## TcB3O8 (P2_12_12_1)
ML-HSE06 results
predicted bandgap: 4.0 eV